Estimated by a model fitted to DFT

ML-predicted HSE06 gives a complex of substitutional Sr on the Ga sublattice and interstitial Mn in wurtzite GaN a charge-conserving binding energy for Sr_Ga(-1) + Mn_i(0) → Sr_Ga–Mn_i(-1) of 0.3 eV. surrogate HSE06 predicts that Cd on the Sn site next to Mg at a Sn site in rutile SnO2 has a neutral binding energy of 1.42 eV. ML-estimated HSE06 gives the nearest-neighbour pair of the Si-on-Hf substitution and substitutional Mg on the Zr site in HfZrO4 (Pc) (an ordered alloy) a binding energy of the pair in charge state -3 of 0.12 eV. estimated HSE06 gives one Ge atom in place of a host Zn atom next to the N_S substitutional defect in sphalerite (ZnS) (remark: shallow levels aren't counted) a E(+1/-1) − E_VBM of 2.3 eV. ML-HSE06 gives Li on Zn's site next to interstitial C in wurtzite ZnO (P63mc) a complex binding energy, Li_Zn(-1) + C_i(+2) → Li_Zn–C_i(+1) of 1.97 eV. ML-predicted HSE06 predicts that Ag_int with charge +2 in ZrSiO4 (I41/amd) (zircon-type) has a kinetic barrier to long-range diffusion of 0.28 eV. surrogate HSE06 gives the Sn-on-Si substitution paired with Zr substituting for Si at nearest-neighbour distance in β-Si3N4 a binding energy for Sn_Si(0) + Zr_Si(0) + h⁺ → Sn_Si–Zr_Si(+1) of -0.09 eV. ML-estimated HSE06 gives a Cl_i interstitial paired with a Co_i interstitial in wurtzite AlN (remark: shallow levels aren't counted) a transition level above valence band (+3/+2) of 0.8 eV. ML-estimated HSE06 gives Be replacing a Mo atom paired with a Cl atom at an interstitial site in bulk 2H-MoS2 a binding energy (positive if they attract) (Be_Mo(-2) + Cl_i(0) → Be_Mo–Cl_i(-2)) of 1.96 eV. ML-HSE06 predicts that interstitial Be next to interstitial Ni in periclase (MgO) has a binding energy of the +4 complex of -1.42 eV. ML-r2SCAN gives Te on O moving with a neighbouring V_O in charge state 0 in hafnon, HfSiO4 a migration barrier of 4.23 eV. ML-HSE06 predicts that the Hf_Si-S_O pair in α-quartz SiO2 has a complex binding energy, Hf_Si(0) + S_O(+2) + h⁺ → Hf_Si–S_O(+3) of 2.34 eV. surrogate HSE06 predicts that Ru on the Si site paired with a Si vacancy with charge -2 in Si (Fd-3m) (diamond-cubic) has a migration energy of 1.82 eV. ML-estimated r2SCAN gives Co migration by the interstitial mechanism in ZrO2 (P21/c) (monoclinic, charge +3) a migration barrier of 3.26 eV. ML-estimated HSE06 predicts that a complex of P replacing a C atom and Se replacing a C atom in 4H-SiC has a complex binding energy with E_F at mid-gap of -0.9 eV. estimated HSE06 gives a Nb atom occupying a Ga site beside a Cu_Ga substitution in zinc-blende GaP a pair binding energy at total charge 0 of 1.16 eV. surrogate HSE06 gives the Ag_Hf-Al_Hf pair in polar orthorhombic HfO2 (remark: shallow levels aren't counted) a 0/-1 level relative to the VBM of 0.99 eV. ML-predicted HSE06 predicts that the Fe interstitial directly beside one S atom in place of a host O atom in bixbyite In2O3 (Ia-3) (remark: shallow levels aren't counted) has a ε(+2/+1) above the valence band maximum of 1.93 eV. surrogate HSE06 gives the Cd_B-P_B complex in zinc-blende BAs a complex binding energy with E_F at the conduction band's bottom of 0.26 eV. ML-estimated HSE06 predicts that substitutional F on the Se site adjacent to Mn at a site normally held by Zn in zinc-blende ZnSe has a binding energy of the 0 complex of 0.96 eV. surrogate HSE06 gives interstitial vanadium paired with interstitial carbon in hexagonal La2O3 (remark: shallow levels aren't counted) a (+6/+7) charge transition level above the VBM of 2.25 eV. ML-estimated r2SCAN predicts that In(Ta) diffusing via V(Ta) in bcc Ta has a diffusion barrier of 0.95 eV. ML-predicted HSE06 predicts that C on Ga's site next to a vacancy of Ga in β-Ga2O3 has a binding energy of the pair in charge state +2 of 0.7 eV. ML-predicted HSE06 predicts that a nearest-neighbor pair of a S_N substitution and fluorine substituting for nitrogen in h-BN (remark: shallow levels aren't counted) has a +1/0 level relative to the VBM of 4.12 eV.